Estimated by a model fitted to DFT

Cr3C2(001)/AlAs(100) was studied in surrogate r2SCAN+rVV10 (remark: this method failed a lab check: work of separation), where its work of separation equals 2.7 J/m2.
Pm-3m RuAl(100) on P4/nmm SrHBr(001) was studied in surrogate r2SCAN+rVV10 (remark: this method failed a lab check: work of separation), where its work of separation equals 0.9 J/m2.
Ge(100)/BaCu2S2(100) was studied in surrogate r2SCAN+rVV10, where its work of separation equals 1.6 J/m2.
Within surrogate r2SCAN+rVV10, Pm-3n V3Sn(111) on P-3m1 Co2AlSi2(0001) is found to have a work of separation of 4.5 J/m2.
Within surrogate r2SCAN+rVV10, BeO(11-20)/SrCaSi(001) is found to have a work of separation of 0.6 J/m2.
HoMg(100)/ZrS3(001) was studied in surrogate r2SCAN+rVV10 (remark: this method failed a lab check: work of separation), where its work of separation equals 3.1 J/m2.
ZrSi(010)/cubic CdSe(100) was studied in surrogate r2SCAN+rVV10 (remark: this method failed a lab check: work of separation), where its work of separation equals 1.4 J/m2.
fcc Co(111)/Be(0001) was studied in surrogate r2SCAN+rVV10, where its work of separation equals 4.5 J/m2.